Machine-learning estimates, not calculations

| crystal | theory | remark | ideal work of separation [J m-2] |
|---|---|---|---|
| Fd-3m HfMo<sub>2</sub>(100) grown on I4/mmm TiAl<sub>3</sub>(101) | surrogate r2SCAN+rVV10 | - | 4.2 |
| Pm-3m HoRh(110) grown on Fm-3m Ag(100) | surrogate r2SCAN+rVV10 | - | 2.4 |
| P2<sub>1</sub>/m Nb<sub>2</sub>Se<sub>3</sub>(10-1) grown on Fm-3m Rh(111) | surrogate r2SCAN+rVV10 | - | 1.8 |
| Pa-3 CuS2(100) on I4/mmm VNi3(001) | surrogate r2SCAN+rVV10 | - | 3.9 |
| P4<sub>2</sub>/n Hf<sub>3</sub>Ge(100) grown on P2<sub>1</sub>/m HfSe<sub>3</sub>(10-1) | surrogate r2SCAN+rVV10 | this method failed a lab check: work of separation | 3.3 |
| P4/mmm CuAu(101) grown on P-3m1 HfS<sub>2</sub>(0001) | surrogate r2SCAN+rVV10 | this method failed a lab check: work of separation | 0.7 |
| Pm-3m RbCaF<sub>3</sub>(110) grown on P2<sub>1</sub>/m PbTi<sub>3</sub>O<sub>7</sub>(100) | surrogate r2SCAN+rVV10 | - | 0.6 |
| P6<sub>3</sub>/mmc Mg(0001) grown on C2/c SnNb<sub>2</sub>O<sub>6</sub>(100) | surrogate r2SCAN+rVV10 | this method failed a lab check: work of separation | 0.9 |
| Pm-3m YbIn(110) grown on Pnma IrSi(010) | surrogate r2SCAN+rVV10 | - | 2.9 |
| R-3c Ga<sub>2</sub>O<sub>3</sub>(0001) grown on Pnma ScAlO<sub>3</sub>(110) | surrogate r2SCAN+rVV10 | - | 2.1 |
| Fm-3m PaN(100) grown on I4/mmm Ba<sub>2</sub>ZrS<sub>4</sub>(001) | surrogate r2SCAN+rVV10 | this method failed a lab check: work of separation | 1.2 |
| P6<sub>3</sub>/mmc Os(10-10) grown on Pca2<sub>1</sub> CoAsS(010) | surrogate r2SCAN+rVV10 | this method failed a lab check: work of separation | 2.6 |